# A fitted model's guesses for real and hypothetical materials (not calculations)

ML-r²SCAN+rVV10 run on Na₇Ti₇Nb₅O₃₀ [No. 143] finished: modulus of rigidity (G) = 56 GPa
ML-HSE06 run on Sb₄O₅F₂ [No. 14] finished: high-frequency dielectric constant ε∞ = 3.8
ML-r2SCAN run on U₂Ti₆V₃As₉N₃ [No. 42] finished: bulk modulus B = 127 GPa
ML-r²SCAN+U run on Sr₃GaSbO₆ [No. 167] finished: effective mass of holes = 2.0 m_e
ML-r²SCAN+rVV10 with HSE06 band edges run on P63/mmc MgMoN2(10-12) on P-43m Cu3VSe4(110), fit 2 finished: valence band discontinuity ΔEv (positive if higher in MgMoN₂) = 0.8 eV
ML-r²SCAN+rVV10 run on bilayer InSb2Se4Cl (remark: this method failed a lab check) finished: work of adhesion = 0.33 J m⁻²
ML-HSE06+SOC run on Si0.59375Ge0.40625/GaAs on InP(001) (remark: this method failed a lab check) finished: valence band discontinuity ΔEv (positive if higher in Si₀.₅₉₃₇₅Ge₀.₄₀₆₂₅) = 0.1 eV
ML-r²SCAN+rVV10 run on monolayer HfS2 on IrO2(110) finished: work of adhesion W_adh for rigid separation = 0.3 J m⁻²
ML-RPBE run on TiCu₂Cd₂As₄(101̄) surface [No. 12] finished: E_ads(O) from RPBE = 0.4 eV
ML-r²SCAN+rVV10 run on amorphous Ti₂₃.₃La₁₀.₁Nb₁.₄O₆₅.₂ (remark: a learned potential made the glass) finished: mass density (ρ) = 4.8 g/cc
ML-r²SCAN with HSE06 band edges run on YB₁₂/ZnO(0001) metal-semiconductor junction (remark: this method failed a lab check) finished: electron barrier height = -0.7 eV
ML-HSE06 with spin-orbit coupling where it matters, over all directions run on ZnGa₂ZrN₄ [No. 7] finished: electron effective mass m* = 0.4 m_e
ML-r²SCAN+rVV10 run on Ni₃InSe₄ [No. 6] finished: heat of formation = -0.4 eV/atom
ML-r²SCAN+rVV10 run on amorphous titanium-tantalum-gallium-selenium (51 at.% Ti, 25 at.% Ta, 10 at.% Ga and 14 at.% Se) (remark: a learned potential made the glass) finished: Young modulus = 115 GPa
an ML model of the study of a defect (r²SCAN, against HSE06's band edges) run on TiV₂O₇ [No. 205], Zn_V (remark: further charges may be stable) finished: ΔEf of the defect at midgap under optimal growth conditions for its formation = 4.2 eV
ML-r²SCAN+rVV10 run on Rb₄SiSe₄ [No. 62] (remark: without LO-TO splitting) finished: maximum zone-center phonon frequency (no LO-TO splitting) = 426 cm^-1
an ML model of a dielectric-dependent hybrid+SOC run on Ba₀.₅Pb₀.₅Sn₀.₇₅Ti₀.₂₅O₃/PbSnO₃ heterostructure, (001) orientation, at the in-plane lattice constant of PbZr₀.₇₅Sn₀.₂₅O₃ (remark: this method failed a lab check) finished: conduction band discontinuity ΔEc (positive if higher in PbSnO₃) = -0.6 eV
ML-r²SCAN with HSE06 band edges run on γ-Mg₂SiO₄, Ru_O (remark: further charges may be stable) finished: acceptor ionization energy (0/-) = 4.9 eV
ML-r2SCAN run on amorphous SiO₂–HfO₂ dielectric stack incorporating a layer of Tm–Ta–O with cation fractions of 50% Tm and 50% Ta (remark: a learned potential made the glass; this method failed a lab check; the HfO2 is largely crystalline) finished: Vth shift = -0.09 V
ML-r2SCAN run on Ba₂ZnGe₂O₇ [No. 15] finished: high-frequency dielectric constant ε∞ = 3.2
ML-r2SCAN run on SrLaPt [No. 216], pair of Sr_La and La_Sr antisite defects, charge: 0 finished: total energy change on exchanging the positions of two nearby atoms = -0.2 eV
ML-r²SCAN+rVV10 run on In(110) [I4/mmm]/BaSi₂O₅(100) [Pnma] interface (remark: this method failed a lab check) finished: interfacial work of separation = 0.4 J m⁻²
ML-r2SCAN run on PaHg₂I₂O₂ [No. 4] finished: static relative permittivity = 16
ML-HSE06 run on Hf₃ZrS₈ [No. 166], N_S (remark: further charges may be stable) finished: donor level (+/0) above Ev = 0.1 eV
ML-r²SCAN+rVV10 with HSE06 band edges run on AgHgGaS₃ [No. 8], Hg_Ga, growth conditions giving the lowest defect formation energy (remark: further charges may be stable) finished: defect formation enthalpy with the Fermi energy at midgap = 0.4 eV
ML-r2SCAN run on Pd₅In₃/c-BN(001) metal-semiconductor junction finished: interface energy E_int = 5.0 J m⁻²
ML-r2SCAN run on PdAu₄In₂ [No. 139] finished: bulk modulus B = 122 GPa
ML-r2SCAN run on CaCoGaY₂ [No. 119] finished: plasma energy = 2.1 eV
ML-r²SCAN+rVV10 run on LiMgRhSn [No. 216] finished: plasma energy = 6.9 eV
ML-r2SCAN run on Hf₂AlBiP₂O₁₀ [No. 2], V_Hf×, under hafnium-rich conditions finished: formation energy E_f = 7.3 eV
ML-r2SCAN run on YCuMo₂O₈ [No. 15] finished: heat of formation = -2.4 eV/atom
ML-r²SCAN with HSE06 band edges run on CrB on GaAs(110) (remark: this method failed a lab check) finished: electron barrier height = 0.4 eV